ML estimates for known or invented materials:

Formula & Space group & System & Theory & Remark & Result \\
\hline
amorphous Sb29S45P26 & - & - & ML-DFT (r2SCAN) & a learned potential made the glass & static dielectric constant 18.2 \\
SrPb$_{5}$Br$_{12}$ & C2/m, no. 12 & - & ML-r²SCAN+rVV10 & without LO-TO splitting & highest-frequency Γ mode without LO–TO splitting 155 1/cm \\
melt-quenched amorphous 39.7Al$_{2}$O$_{3}$·25.6Ta$_{2}$O$_{5}$·34.7HfO$_{2}$ & - & - & ML-r²SCAN+rVV10 & a learned potential made the glass & ΔE$_{f}$ -3.25 eV/atom \\
KTlCu$_{2}$F$_{6}$ & I422, no. 97 & - & ML-r²SCAN+U and HSE06 & - & static dielectric constant 10.2 \\
Sr2CoGaO5 & Cmc21 & - & ML-r²SCAN+U & - & E$_{f}$ -2.36 eV/atom \\
Sr$_{3}$SnBr$_{2}$(10$\bar{1}$) surface & C2/m, no. 12 & - & ML-DFT (r2SCAN) & - & surface formation energy 0.32 J m⁻² \\
FrOsF$_{6}$(21$\bar{3}$7) surface & R$\bar{3}$m, no. 166 & from the bulk band edges & ML-DFT (r2SCAN) & - & ionisation energy 7.36 eV \\
P6$_{3}$/mmc Mg(0001) with an Im$\bar{3}$m Ta(110) overlayer, fit 2 & - & - & ML-r²SCAN+rVV10 & this method failed a lab check & interface separation energy 2.61 J m⁻² \\